Mg3La4Ca3N8 (I-4, tetragonal) by ML-r2SCAN meta-GGA → cohesive energy per atom 4.73 eV/atom
InZn2La3 (P4/mmm, tetragonal) by ML-r2SCAN meta-GGA → electronic density of states at the Fermi level N(EF) 0.91 per eV per atom